Calculated results with some random noise added

Calculations on Li(i) [+1] in SiC (P63mc) (4H) with approximate r2SCAN yield a migration barrier (within the (0 0 1) plane) of 1.95 eV.
With approximate HSE06, we obtain for the nearest-neighbour configuration of H at an interstitial site and a single Zn atom replacing In in cubic In2O3 an equilibrium binding energy at mid-gap of 0.78 eV.
With approximate HSE06, we obtain for C substituting for Al paired with substitutional Ga on the Al site at nearest-neighbour distance in α-Al2O3 (R-3c) a ε(+2/+1) referenced to the valence band edge of 0.43 eV.
Calculations on a V_Mg vacancy in periclase (MgO) with approximate HSE06 yield a transition level below conduction band (+1/0) of 6.11 eV.
Calculations on In migration by the vacancy mechanism in GaN (P63mc) (wurtzite, on Ga's site, paired with a vacancy of Ga, charge -3) with approximate r2SCAN yield a diffusion barrier (within the (0 0 1) plane) of 2.54 eV.
Calculations on Li on the Be site next to an extra, interstitial H atom in wurtzite BeO with approximate HSE06 yield a binding energy (attraction positive) for Li_Be(-1) + H_i(-1) → Li_Be–H_i(-2) of -0.48 eV.
Calculations on Na substituting for Ca adjacent to Na at a site normally held by Ca in fluorite CaF2 with approximate HSE06 yield a binding energy associated with Na_Ca(-1) + Na_Ca(-1) → Na_Ca–Na_Ca(-2) of -0.5 eV.
Calculations on the nearest-neighbour configuration of Hf occupying one Ga site and Fe at a site normally held by Ga in beta-Ga2O3 with approximate HSE06 yield a binding energy (positive if they attract) (Fe_Ga(-1) + Hf_Ga(+1) → Fe_Ga–Hf_Ga(0)) of 0.59 eV.
Calculations on the As_Si-B_Si pair in α-quartz SiO2 with approximate HSE06 yield a neutral-state association energy of 4.06 eV.
Calculations on a complex of Ge replacing a La atom and Y substituting for La in hexagonal La2O3 with approximate HSE06 (remark: Ge_La–Y_La(-1) has rearranged away from the named sites; the host may rearrange around Ge_La–Y_La(-1); the host may rearrange around Ge_La–Y_La(-3)) yield a -1/-3 level relative to the VBM of 4.6 eV.
Calculations on a vacant Ti site beside F on the O site in rutile TiO2 (P42/mnm) with approximate HSE06 (remark: sensitive to the host's soft mode; F_O–v_Ti(+2) can rearrange into a lower defect; the host may rearrange around F_O–v_Ti(+2); a lower state of F_O–v_Ti(+2) may be missing; F_O–v_Ti can rearrange into a lower defect; the host may rearrange around v_Ti(0)) yield a complex binding energy, F_O(+1) + v_Ti(0) + h⁺ → F_O–v_Ti(+2) of -0.04 eV.
Calculations on Zn on the Sn sublattice adjacent to Zn occupying one Sn site in rutile SnO2 (P42/mnm) with approximate HSE06 (remark: the host may rearrange around Zn_Sn–Zn_Sn(-2)) yield a pair binding energy (Zn_Sn(-1) + Zn_Sn(-1) → Zn_Sn–Zn_Sn(-2)) of 0.92 eV.
With approximate HSE06, we obtain for the C_N-C_N complex in Si2N2O (Cmc21) a complex binding energy, C_N(+1) + C_N(+1) → C_N–C_N(+2) of 0.69 eV.
Calculations on substitutional Zn on the Si site in the first coordination shell of a single C atom replacing Si in Si-I with approximate HSE06 yield an equilibrium binding energy at mid-gap of 0.5 eV.
Calculations on the Si_Ga-V_Ga pair in zinc-blende GaAs with approximate HSE06 (remark: v_Ga can rearrange into a lower defect) yield a binding energy of the pair in charge state -2 of 0.79 eV.
With approximate HSE06, we obtain for interstitial Cl diffusion in InGaAs2 (P-4m2) (ordered zinc-blende, charge +1) a long-range migration barrier (within the (0 0 1) plane) of 0.6 eV.
Calculations on In on Hf's site next to In on Hf's site in monoclinic HfO2 (P21/c) with approximate HSE06 yield a binding energy (positive if they attract) (In_Hf(-1) + In_Hf(-1) → In_Hf–In_Hf(-2)) of -0.26 eV.
Calculations on C substituting for Ge in the first coordination shell of F at an interstitial site in Ge-I with approximate HSE06 yield a E(+1/-1) − E_VBM of 0.34 eV.
Calculations on Y on Ge's site next to interstitial H in quartz-type GeO2 with approximate HSE06 yield a +1/0 level, VBM-referenced of 1.03 eV.
With approximate HSE06, we obtain for O vacancy in HfZrO4 (Pc) (an ordered alloy) a -1/-2 level relative to the VBM of 5.15 eV.
With approximate HSE06, we obtain for the nearest-neighbour pair of a vacant O site and a single Si vacancy in zircon-type HfSiO4 (remark: v_O–v_Si can rearrange into a lower defect; v_Si(-4) may not be converged; v_Si can rearrange into a lower defect) a binding energy for E_F pinned at mid-gap of 5.41 eV.
With approximate HSE06, we obtain for the F_O-N_O pair in rhombohedral LaAlO3 an energy released by the reaction F_O(+1) + N_O(+4) → F_O–N_O(+5) of -0.17 eV.
Calculations on C on S's site next to N on S's site in bulk 2H-WS2 with approximate HSE06 (remark: C_S–N_S(-2) has its parts in two layers; C_S–N_S(-3) has its parts in two layers; at or just beyond a band edge in HSE06) yield a transition level above valence band (-2/-3) of 1.54 eV.
With approximate HSE06, we obtain for substitutional Si on the Y site directly beside Zr substituting for Y in cubic Y2O3 (Ia-3) a distance of the +3/+2 level below the conduction band of 4.43 eV.
With approximate HSE06, we obtain for the 1NN complex of one C atom in an interstitial position with the B-on-C substitution in diamond (C) a fixed-charge binding energy (q = -1) of 0.5 eV.
With approximate HSE06, we obtain for Ta interstitial [+4] in zinc-blende InP (unpaired electrons: 1) a migration enthalpy (in all three dimensions) of 1.83 eV.
With approximate r2SCAN, we obtain for interstitial F diffusion in InGaZnO4 (P2/m) (ordered crystalline, charge -1) a migration barrier (along [0 1 0]) of 1.07 eV.
With approximate r2SCAN, we obtain for the Au_Ti–V_Ti complex in hcp Ti a migration energy (within the (0 0 1) plane) of 1.13 eV.
With approximate HSE06, we obtain for a nearest-neighbor pair of Na substituting for Zn and Cl substituting for S in cubic ZnS a stabilization energy of the pair in Cl_S(+1) + Na_Zn(-1) → Cl_S–Na_Zn(0) of 1.35 eV.
Calculations on the Si-on-B substitution with Mg on the B sublattice as its nearest neighbour in BN (F-43m) with approximate HSE06 yield a charge-neutral pair binding energy of 6.07 eV.
With approximate HSE06, we obtain for a Cl_O substitution paired with substitutional nitrogen on the oxygen sublattice in m-ZrO2 a distance of the 0/-1 level below the conduction band of 0.22 eV.
With approximate r2SCAN, we obtain for As substituting Te and migrating via a Te vacancy carrying total charge +1 in zinc-blende CdTe a migration energy (in all three dimensions) of 1.65 eV.